Output of a DFT surrogate

[ML-HSE] TlPdF6 [P-1], interstitial F (remark: further charges may be stable): ε(-1/0) − Ev = 1.58 eV
[ML-HSE] CaMg3N4Si [I41/a], Ni incorporated on the Mg sublattice (Ni_Mg) (remark: further charges may be stable): ε(-1/0) − Ev = 2.38 eV
[ML-DD-RSH-CAM] CdSiAsP [Cc], Ag on Cd's site (remark: further charges may be stable): ε(-1/0) − Ev = 0.14 eV
[ML-HSE] NaPd2GaSe6 [P21/m], Pd on Na's site (remark: further charges may be stable): ε(-1/0) − Ev = 0.65 eV
[ML-r²SCAN with HSE06 band edges] Cu2ZnSiS4 [I-42m], Li on Zn's site (remark: further charges may be stable): ε(-1/0) − Ev = 0.14 eV
[ML-DD-RSH-CAM] O3Sc2 [R-3c], Zr incorporated on the Sc sublattice (Zr_Sc) (remark: further charges may be stable): ε(-1/0) − Ev = 6.66 eV
[ML-HSE] AuHSb [C2], Rh incorporated on the H sublattice (Rh_H) (remark: further charges may be stable): ε(-1/0) − Ev = 0.49 eV
[ML-r²SCAN with HSE06 band edges] LiO2Sc [R-3m], Mg incorporated on the Sc sublattice (Mg_Sc) (remark: further charges may be stable): ε(-1/0) − Ev = 0.91 eV
[ML-r²SCAN with HSE06 band edges] B8Mg3O12S4Zn [P-1], Mg-on-B antisite defect (Mg_B) (remark: further charges may be stable): ε(-1/0) − Ev = 1.20 eV
[ML-r²SCAN with HSE06 band edges] TiCuSeF [P4/nmm], V on Cu's site (remark: further charges may be stable): ε(-1/0) − Ev = 0.88 eV
[ML-r²SCAN with HSE06 band edges] N4SiSnZn2 [Pmn21], Mg incorporated on the Zn sublattice (Mg_Zn) (remark: further charges may be stable): ε(-1/0) − Ev = 3.07 eV
[ML-r²SCAN with HSE06 band edges] LuNbO4 [P2/c], Sc incorporated on the Lu sublattice (Sc_Lu) (remark: further charges may be stable): ε(-1/0) − Ev = 4.64 eV
[ML-r²SCAN with HSE06 band edges] B [R-3m], Be on a lattice site (Be_B) (remark: further charges may be stable): ε(-1/0) − Ev = 0.38 eV
[ML-HSE] BeCd4Hg3S8 [Pna21], S-on-Be antisite defect (S_Be) (remark: further charges may be stable): ε(-1/0) − Ev = 1.56 eV
[ML-HSE] SeZn [P63mc], Zn-on-Se antisite defect (Zn_Se) (remark: further charges may be stable): ε(-1/0) − Ev = 2.20 eV
[ML-r²SCAN+rVV10 with HSE06 band edges] Bi2ORa4 [I4mm], Cl incorporated on the O sublattice (Cl_O) (remark: further charges may be stable): ε(-1/0) − Ev = 1.33 eV
[ML-DD-RSH-CAM] K2NaSr3Bi3O9 [P21/c], Na on Sr's site (remark: further charges may be stable): ε(-1/0) − Ev = 1.46 eV
[ML-HSE] C16H16BrNO5 [P21], P on Br's site (remark: further charges may be stable): ε(-1/0) − Ev = 2.98 eV
[ML-r²SCAN with HSE06 band edges] H3O9P7 [P-1], Rh incorporated on the H sublattice (Rh_H) (remark: further charges may be stable): ε(-1/0) − Ev = 3.04 eV
[ML-HSE] MoO6TeZn [P21212], Mo-on-Te antisite defect (Mo_Te) (remark: further charges may be stable): ε(-1/0) − Ev = 3.24 eV
[ML-r²SCAN with HSE06 band edges] TiNb2O6 [C2/c], Nb vacancy (remark: further charges may be stable): ε(-1/0) − Ev = 0.57 eV
[ML-HSE] Li3BS3 [Pnma], Ce on Li's site (remark: further charges may be stable): ε(-1/0) − Ev = 3.72 eV
[ML-r²SCAN+rVV10 with HSE06 band edges] HfS4Sr2 [Pbam], Ni incorporated on the Sr sublattice (Ni_Sr) (remark: further charges may be stable): ε(-1/0) − Ev = 1.53 eV
[ML-HSE] SrAsS [Pmn21], N on S's site (remark: further charges may be stable): ε(-1/0) − Ev = 0.50 eV
[ML-r²SCAN with HSE06 band edges] Ba3O14V2W3 [P-1], O vacancy (Vac_O) (remark: further charges may be stable): ε(-1/0) − Ev = 1.63 eV
[ML-HSE] Ag4O4Si [P42/n], N incorporated on the O sublattice (N_O) (remark: further charges may be stable): ε(-1/0) − Ev = 1.13 eV
[ML-HSE] S3Sc2 [C2/m], N incorporated on the S sublattice (N_S) (remark: further charges may be stable): ε(-1/0) − Ev = 0.12 eV
[ML-r²SCAN with HSE06 band edges] O12S3Sb2 [P21/c], Os incorporated on the O sublattice (Os_O) (remark: further charges may be stable): ε(-1/0) − Ev = 2.96 eV
[ML-DD-RSH-CAM] GeRhTe3 [R-3], H interstitial (H_i) (remark: further charges may be stable): ε(-1/0) − Ev = 0.35 eV
[ML-r²SCAN+rVV10 with HSE06 band edges] S3SeW2 [Pm], Nb incorporated on the W sublattice (Nb_W) (remark: further charges may be stable): ε(-1/0) − Ev = 0.06 eV
[ML-r²SCAN+rVV10 with HSE06 band edges] AsCsSe2 [Pbca], C incorporated on the Se sublattice (C_Se) (remark: further charges may be stable): ε(-1/0) − Ev = 1.14 eV
[ML-DD-RSH-CAM] CdGaSbSe [R3m], C on Sb's site (remark: further charges may be stable): ε(-1/0) − Ev = 0.00 eV